Surrogate-model predictions

[estimated HSE06] monoclinic HfO2 in P21/c, nearest-neighbour pair of the Ni interstitial and Cu at an interstitial site: E_B (neutral) = 0.56 eV